Predictions of a model fitted to DFT for known or invented materials:

ML-DFT-r2SCAN run on Y8CrV2 (C2/m) finished: plasma energy = 1.47 eV
ML-DFT-r2SCAN run on Zr2Zn2InAl (P-6m2) finished: plasma energy = 3.38 eV
ML-DFT-r2SCAN run on Sc9Cd2SiC7 (Immm) finished: plasma energy = 2.61 eV
ML-DFT-r2SCAN run on Sc6Ga7Co7Ni4 (R-3m) finished: plasma energy = 2.05 eV
ML-DFT-r2SCAN run on Y4IrIn (F-43m) finished: plasma energy = 1.19 eV
ML-DFT-r2SCAN run on Y8Si5Ru (I-4) finished: plasma energy = 0.98 eV
ML-DFT-r2SCAN run on Mg3Sc9Ga2Cu14 (P4/mmm) finished: plasma energy = 4.19 eV
ML-r2SCAN+rVV10 run on GaSn4Se6 (Cc) finished: plasma energy = 1.39 eV
ML-DFT-r2SCAN run on La6Co2Ru (P-6m2) finished: plasma energy = 2.20 eV
ML-DFT-r2SCAN run on Mg2Au3Bi (P4/mmm) finished: plasma energy = 6.64 eV
ML-DFT-r2SCAN run on ZrNbPd6 (P4/mmm) finished: plasma energy = 3.20 eV
ML-DFT-r2SCAN run on BaCaInN (Cmcm) finished: plasma energy = 2.30 eV
ML-DFT-r2SCAN run on Zr4AsSe3 (Cmmm) finished: ħω_p (r²SCAN) = 3.91 eV
ML-DFT-r2SCAN run on ZrVMoAu (F-43m) finished: plasma energy = 3.37 eV
ML-DFT-r2SCAN run on PdAgCa2 (P2/m) finished: plasma energy = 4.81 eV
ML-r2SCAN, from the Fermi surface run on Ba2Al (C2/m) finished: mean plasma energy ħω_p = 1.77 eV
ML-DFT-r2SCAN run on Hf4Mg3V2Fe3Pt24 (I-4m2) finished: plasma energy = 2.62 eV
ML-r2SCAN, from the Fermi surface run on Cu9Al3Sn (P-43m) finished: mean plasma energy ħω_p = 3.90 eV
ML-DFT-r2SCAN run on La3Cu4Zn2 (Amm2) finished: plasma energy = 3.51 eV
ML-DFT-r2SCAN run on AlGa2Ir (P4/mmm) finished: plasma energy = 6.50 eV
ML-r2SCAN+rVV10 run on Li2PbSnBi6 (R3m) finished: plasma energy = 2.39 eV
ML-DFT-r2SCAN run on Ni5Pt6Zn (Cmmm) finished: plasma energy = 5.60 eV
ML-DFT-r2SCAN run on As2NiN2 (Cm) finished: plasma energy = 1.97 eV
ML-DFT-r2SCAN run on CaPtZn2Sn (I4mm) finished: plasma energy = 5.62 eV
ML-r2SCAN+rVV10, from the Fermi surface run on ZnCo3Te8 (R3m) finished: mean plasma energy ħω_p = 2.98 eV
ML-DFT-r2SCAN run on YCoIn5 (P4/mmm) finished: plasma energy = 4.32 eV
ML-DFT-r2SCAN run on CaFeSi (P4/nmm) finished: plasma energy = 1.25 eV
ML-DFT-r2SCAN run on Y2MgAl3Ag18 (P4/mmm) finished: plasma energy = 5.13 eV
ML-DFT-r2SCAN run on ZrPo (P63/mmc) finished: plasma energy = 2.72 eV
ML-DFT-r2SCAN run on ScRuAl4 (Pmma) finished: plasma energy = 3.42 eV
ML-DFT-r2SCAN run on Zr3Co4Al (Pmmm) finished: plasma energy = 3.35 eV
ML-DFT-r2SCAN run on Hf2Nb2O3 (C2/m) finished: ħω_p (r²SCAN) = 3.33 eV